Predictions of a model fitted to DFT (not simulated directly)

[ML-r2SCAN+rVV10] delafossite PtCoO2(01-12) deposited on rhombohedral Al2O3(0001) (remark: this method failed a lab check): W_sep = 1.23 J m-2
[ML-r2SCAN+rVV10] Cmcm SrSn(010) on Cmcm ZrSi(010), fit 3 (remark: this method failed a lab check): W_sep = 1.16 J m-2
[ML-r2SCAN+rVV10] tetragonal CaMoO4(001) deposited on tetragonal CuInSe2(101) (remark: this method failed a lab check): W_sep = 0.37 J m-2
[ML-r2SCAN+rVV10] orthorhombic Ca2SnO4(010) deposited on orthorhombic PtSi(100), coincidence cell 2 (remark: this method failed a lab check): W_sep = 2.46 J m-2
[ML-r2SCAN+rVV10] tetragonal CdSiAs2(110) deposited on hexagonal PtSn(10-10) (remark: this method failed a lab check): W_sep = 1.18 J m-2
[ML-r2SCAN+rVV10] tetragonal TiAl3(112) deposited on hexagonal Zr5Al3C(10-10) (remark: this method failed a lab check): W_sep = 2.91 J m-2
[ML-r2SCAN+rVV10] Pm-3m LaPd3(100) on F-43m BP(110) (remark: this method failed a lab check): W_sep = 2.76 J m-2
[ML-r2SCAN+rVV10] CrSi2-type NbGe2(10-10) deposited on orthorhombic LaRhO3(100), coincidence cell 2 (remark: this method failed a lab check): W_sep = 2.91 J m-2
[ML-r2SCAN+rVV10] CrB-type NiB(010) deposited on CsCl-type HoRh(100) (remark: this method failed a lab check): W_sep = 3.67 J m-2
[ML-r2SCAN+rVV10] D8m W5Si3(110) deposited on rhombohedral MgAl2Se4(0001) (remark: this method failed a lab check): W_sep = 0.59 J m-2
[ML-r2SCAN+rVV10] cubic Ca(111) deposited on hexagonal Ru(10-11), coincidence cell 4 (remark: this method failed a lab check): W_sep = 2.87 J m-2
[ML-r2SCAN+rVV10] tetragonal TaP(001) deposited on ferroelectric orthorhombic HfO2(110), coincidence cell 2 (remark: this method failed a lab check): W_sep = 2.57 J m-2
[ML-r2SCAN+rVV10] C49 ZrSi2(010) deposited on orthorhombic SrCaGe(100) (remark: this method failed a lab check): W_sep = 1.65 J m-2
[ML-r2SCAN+rVV10] Pnnm CrB4(100) on Pmc21 AlGaN2(100) [wurtzite (11-20)], fit 3 (remark: this method failed a lab check): W_sep = 3.20 J m-2
[ML-r2SCAN+rVV10] hexagonal VB2(10-11) deposited on TiSi2(001) (Fddd), coincidence cell 3 (remark: this method failed a lab check): W_sep = 3.49 J m-2
[ML-r2SCAN+rVV10] L12 TmIn3(110) deposited on orthorhombic perovskite BaTiO3(010), coincidence cell 2 (remark: this method failed a lab check): W_sep = 1.70 J m-2
[ML-r2SCAN+rVV10] P4mm BaTiO3(100) on F-43m YNiBi(100) (remark: this method failed a lab check): W_sep = 1.67 J m-2
[ML-r2SCAN+rVV10] P63mc BeO(11-20) on Fmmm Cs2P3(001) (remark: this method failed a lab check): W_sep = 0.14 J m-2
[ML-r2SCAN+rVV10] tetragonal Ta3B2(111) deposited on rhombohedral CuRhO2(01-12) (remark: this method failed a lab check): W_sep = 3.62 J m-2
[ML-r2SCAN+rVV10] body-centered cubic W(110) deposited on hexagonal La(0001) (remark: this method failed a lab check): W_sep = 3.22 J m-2
[ML-r2SCAN+rVV10] Fm-3m HfC(100) on P42/mnm SnO2(101), fit 2 (remark: this method failed a lab check): W_sep = 1.99 J m-2
[ML-r2SCAN+rVV10] Pa-3 PtAs2(100) on Fmmm Cs2P3(001) (remark: this method failed a lab check): W_sep = 0.46 J m-2
[ML-r2SCAN+rVV10] cubic CaTe(100) deposited on orthorhombic CdP2(100) (remark: this method failed a lab check): W_sep = 0.49 J m-2
[ML-r2SCAN+rVV10] B2 PrHg(110) deposited on trigonal Sb2Te(0001) (remark: this method failed a lab check): W_sep = 1.43 J m-2